Crystal	Functional	n-type Schottky barrier height [eV]
Sn(100) deposited on rutile-structured GeO2(101)	ML-r2SCAN+rVV10 with HSE06 band edges	0.61
Ga(010) deposited on Sr-terminated SrZrO3(101)	ML-r2SCAN+rVV10 with HSE06 band edges	1.42
Re(0001) deposited on SnO2(101)	ML-r2SCAN+rVV10 with HSE06 band edges	-0.03
Pt(111) deposited on Ti-terminated CaTiO3(010)	ML-r2SCAN+rVV10 with HSE06 band edges	1.11
CuZn(110) deposited on ZnAl2O4(001)	ML-r2SCAN+rVV10 with HSE06 band edges	2.65
Nb(110) on Li3PO4(010) (lithiophosphate structure)	ML-r2SCAN+rVV10 with HSE06 band edges	3.29
Cu(001) deposited on MgO(110)	ML-r2SCAN+rVV10 with HSE06 band edges	3.09
CoAl(110) on YVO4(110) (zircon structure)	ML-r2SCAN+rVV10 with HSE06 band edges	0.38
Pt(111) deposited on BaWO4(001)	ML-r2SCAN+rVV10 with HSE06 band edges	2.88
CuAu(101) deposited on BaO(001)	ML-r2SCAN+rVV10 with HSE06 band edges	1.97
Pt(001) deposited on Li3PO4(110)	ML-r2SCAN+rVV10 with HSE06 band edges	5.22
Sb(0001) on WO3(001) (monoclinic tungsten trioxide structure)	ML-r2SCAN+rVV10 with HSE06 band edges	0.36
Ni(001) deposited on ZrO2-terminated BaZrO3(001)	ML-r2SCAN+rVV10 with HSE06 band edges	1.73
Al(001) deposited on Zr-terminated SrZrO3(101)	ML-r2SCAN+rVV10 with HSE06 band edges	1.32
Ti(0001) deposited on Sr-terminated SrHfO3(101)	ML-r2SCAN+rVV10 with HSE06 band edges	1.23
Co(0001) deposited on SrO-terminated SrTiO3(001)	ML-r2SCAN+rVV10 with HSE06 band edges	0.73